# Estimates from a network trained on simulations for materials that may not exist (not first-principles results)

We ran ML-r2SCAN with HSE06 band edges on I$_\text{Se}$ in RhPSe (space group P2$_{1}$3) (at the defect's most favorable μ limit) (remark: further charges may be stable) and found that its formation energy with Fermi level in mid gap is 2.47 eV.
We ran ML-r²SCAN on sodium lanthanum oxide (space group Imma) and found that its static permittivity is 18.0.
When amorphous Ba54Si37Ta9 oxynitride with 18% N is calculated with an ML model of a learned potential, the density is 4.67 g/cm³.
When La$_{0.37}$Te$_{0.36}$Sr$_{0.17}$Ta$_{0.1}$O$_{1.695}$ glass is calculated with ML-r2SCAN+rVV10 (remark: a learned potential made the glass), the density is 5.82 g/cm³.
When the (023) C$_{14}$H$_{14}$N$_{2}$ surface (space group P-1) (from the bulk band edges) is calculated with ML-r²SCAN, the ionization potential is 5.37 eV.
We ran ML-r²SCAN on Nb$_{2}$MoSiTe$_{6}$ (space group Pnma) and found that its electronic permittivity by r2SCAN is 15.4.
When the (130) Zr$_{3}$Ta surface (space group Cmcm) is calculated with ML-RPBE, the adsorption energy of N by RPBE is -2.95 eV.
When the (30-32) ZrNH surface (space group P-62m) is calculated with ML-r²SCAN, the ionization potential is 4.81 eV.
When Fe3Sn3Hg2Se4S4 (space group Cc) is calculated with ML-HSE06+D3, the energy of formation is -0.37 eV per atom.
We ran ML-r²SCAN on BeSiSb2 (space group I-42d) and found that its electronic permittivity by r2SCAN is 12.2.
We ran ML-r2SCAN+rVV10 on ZrSe$_{3}$ monolayer contacted by PtTe and found that its unrelaxed work of separation is 0.35 J/m².
When the monoclinic AlNbO$_{4}$(001)/cubic Na$_{2}$O(111) interface is calculated with ML-r2SCAN+rVV10 (remark: this method failed a lab check), the work of separation is 0.67 J/m².
We ran ML-r²SCAN on V$_\text{O}^{0}$ in NaInGeO$_{4}$ (space group Pnma) (in the oxygen-rich limit) and found that its defect formation energy is 3.77 eV.
When Sb on Te's site in Zn3TeO2 (space group Cc) is calculated with ML-HSE06 (remark: further charges may be stable), the transition level above valence band (0/-1) is 0.68 eV.
When NbHf$_{2}$B$_{6}$ (space group P6/mmm) is calculated with ML-r²SCAN, the plasma frequency is 6.56 eV.
We ran ML-r2SCAN+rVV10 on a Cr(110)/Ni$_{2}$B(112) stack (remark: this method failed a lab check) and found that its work of separation is 4.43 J/m².
When the (0001) face of K3SmSb2O6 (space group P-3m1) is calculated with ML-r²SCAN, the surface energy is 0.33 J/m².
When cubic CaS(100) with a hexagonal Ho(10-10) overlayer is calculated with ML-r2SCAN+rVV10 with HSE06 band edges (remark: this method failed a lab check; 4f levels left out), the electron barrier is 0.25 eV.
When MoIr$_{3}$/β-Ga$_{2}$O$_{3}$(001) is calculated with ML-r2SCAN with HSE06 band edges (remark: this method failed a lab check), the electron barrier is 0.85 eV.
When the (0001) Zr$_{3}$Fe$_{23}$AsC$_{7}$ surface (space group P3) is calculated with ML-r²SCAN, the work function is 4.72 eV.
When Ca$_{7}$ScAs$_{16}$Rh$_{16}$ (space group I4/mmm) is calculated with ML-r²SCAN, the predicted band gap is 0.00 eV.
We ran ML-r2SCAN+rVV10 on the (0001) face of RbNdTe2 (space group R-3m) (from the bulk band edges) (remark: 4f levels left out) and found that its ionization potential is 1.91 eV.
We ran ML-r2SCAN+rVV10 on amorphous Al49Ti41Ta10 oxide (remark: a learned potential made the glass) and found that its density is 4.18 g/cm³.
When C18H20Li2O12 (space group P-1) is calculated with ML-r2SCAN+rVV10, the mean electron mass is 5.6 electron masses.
We ran ML-r²SCAN on Hg$_{2}$GeSb$_{2}$F$_{11}$ (space group P1) and found that its mean electron mass is 1.48 electron masses.
We ran ML-r2SCAN+rVV10 on C$_{14}$H$_{8}$Cl$_{2}$N$_{4}$ (space group P2$_{1}$/c) and found that its hole mass is 4.8 m_e.
We ran ML-r²SCAN on Ag$_{2}$GeS$_{3}$ (space group P2$_{1}$/c) and found that its hole mass is 1.67 m_e.
We ran ML-r2SCAN with hybrid band edges on an a-Si$_{0.7}$P$_{0.3}$O$_{1.84}$N$_{0.2}$ gate dielectric on WS$_{2}$ monolayer (remark: a learned potential made the glass; this method failed a lab check) and found that its electron barrier is 2.66 eV.
When orthorhombic BaCu$_{2}$Se$_{2}$(001) on top of cubic Li$_{2}$O(111) is calculated with ML-r2SCAN+rVV10 with HSE06 band edges, the valence offset (film less substrate) is 1.73 eV.
We ran an ML model of the study of a defect (r2SCAN+rVV10, against HSE06's band edges) on B$_\text{i}$ in aluminium monotelluride (space group R-3m) (remark: further charges may be stable) and found that its defect's formation energy in mid-gap, under the growth that favours it is 3.09 eV.
We ran ML-r²SCAN on LaMg deposited on a-SiO$_{2}$ (remark: a learned potential made the glass) and found that its unrelaxed work of separation is 2.40 J/m².
We ran ML-r²SCAN on the Ru–Mg antisite pair in MgRuO$_{3}$ (space group R-3) (charge: 0) and found that its energy to exchange two nearby atoms is 1.67 eV.